Estimated by a model fitted to DFT

Calculations on an orthorhombic WP2(010)/rhombohedral NiTiO3(10-11) stack with estimated r2SCAN+rVV10 (remark: this method failed a lab check: work of separation) yield a work of separation of 1.27 J/m². Calculations on an orthorhombic Pt2Ge3(100)/tetragonal CoSn2(101) stack with estimated r2SCAN+rVV10 yield a work of separation of 2.16 J/m².